Crystal & Space group & Method & Estimated energy gap [eV] \\
\hline
Sr(O2)2 & C2/c & ML-HSE06 & 1.78 \\
Sc4SnPbSe8 & P-1 & ML-G0W0 with spin-orbit coupling & 1.52 \\
HgZn7In8As8S8 & P1 & ML-HSE06 & 1.09 \\
BaSrP2O7 & Immm & ML-GW (G0W0@r2SCAN) & 8.20 \\
PbMg(SO4)2 & Pn-3m & ML-HSE06 & 6.38 \\
NaScSn2F8 & P6_3/mmc & ML-HSE06 & 4.88 \\
Ca7Y30Te7Mo7S14 & P2/m & ML-HSE06 & 0.00 \\
Fe3Co2AuF18 & P-1 & ML-HSE06 & 2.99 \\
BBeH & P3m1 & ML-HSE06 & 1.55 \\
C4H12Cu3N20 & C2 & ML-DD-r2SCANH with spin-orbit coupling & 3.45 \\
K2NiSiO4 & I-4 & ML-HSE06 & 4.24 \\
CuPtZrS4 & Imma & ML-HSE06 & 0.00 \\
TlBi4In6SbO18 & Pm & ML-HSE06+D3 & 3.10 \\
Nb2FeRuAs2 & Pm & ML-HSE06 & 1.24 \\
PdCr8P8C31N32 & Cm & ML-HSE06 & 2.04 \\
AlGaIr2S6 & Aem2 & ML-HSE06 & 2.16 \\
Ba3ScNb32O56 & P1 & ML-HSE06 & 0.76 \\
FeGa(AsO4)2 & C2 & ML-HSE06 & 4.68 \\
CdGeHBr3 & P1 & ML-HSE06 & 3.38 \\
La2PdO5 & I4/m & ML-HSE06 & 1.44 \\
NaTlBe2F6 & Cmce & ML-HSE06 & 6.73 \\
KHgVO4 & I-4 & ML-HSE06 & 3.79 \\
Al2Zn3Ga3RhF18 & P312 & ML-GW (G0W0@r2SCAN) & 5.55 \\
YCo3O6 & Pmc21 & ML-HSE06 & 3.32 \\